Formula & Space group & Theory & Remark & Result \\
\hline
La$_2$Ni$_3$O$_9$Sr & C2/c & ML-r2SCAN+U & - & ω$_p$,max 2.33 eV \\
CaPdPtY & R3m & ML-DFT (r2SCAN) & - & real part of the dielectric constant at a wavelength of 633 nm -5.8 \\
Ga$_3$P$_6$TeTm$_{13}$ & R-3m & ML-DFT (r2SCAN) & - & ω$_p$,max 2.06 eV \\
Fe$_4$Zr$_3$ & P2$_1$/m & ML-DFT (r2SCAN) & - & minimum unscreened plasma energy over polarizations 2.11 eV \\
GeRb$_2$Te$_5$ & I4/mcm & ML-r2SCAN+rVV10 & - & minimal lattice thermal conductivity (k$_{min}$) 0.290 W m-1 K-1 \\
Bi$_3$CaPd$_3$ & P6$_3$/m & ML-r2SCAN+rVV10 & - & average interband ε₂ between 800 and 2500 nm 38.8 \\
ordered Ba$_{0.8}$Sr$_{0.2}$S & I4/mmm & ML-r2SCAN+rVV10 & - & estimated band gap volume deformation potential 1.73 eV \\
NiOF & P41212 & ML-r2SCAN+U & - & F$_{vib}$ including zero-point energy at 600 K -49 meV per atom \\
HfIr$_4$Th$_3$ & P4/mmm & ML-DFT (r2SCAN) & - & reflectivity at 450 nm 48.1 % \\
BaCClNSe & P2$_1$/m & ML-DFT (r2SCAN) & - & polaron binding energy E$_{pol}$ (electron) 110 meV \\
hexagonal calcium monophosphide (10-10) covered by cubic rubidium selenide (111) & - & ML-r2SCAN+rVV10 & - & minimum atom–atom distance between film and substrate 2.97 Å \\
lead(001)/dimolybdenum nitride (101) interface & - & ML-r2SCAN+rVV10 & this method failed a lab check & Young's contact angle 0 degrees \\